At the ML-r2SCAN meta-GGA level, monoclinic CsC₃N₃ [C2/m, No. 12] shows a predicted least direct gap slope with log volume of 0.87 eV.

At the ML-r²SCAN+U level, monoclinic Mo₃Si(PO₄)₄ [Pm, No. 6] shows a predicted least direct gap slope with log volume of -0.38 eV.

According to ML-r²SCAN+rVV10, the Nb₃Au(100)/Tl₂O(0001) interface has a shortest distance across of 2.83 Å.

According to ML-r2SCAN meta-GGA, monoclinic Eu₃Lu₇SF₂₅ [C2/c, No. 15] has a widest phonon gap of 14 cm-1.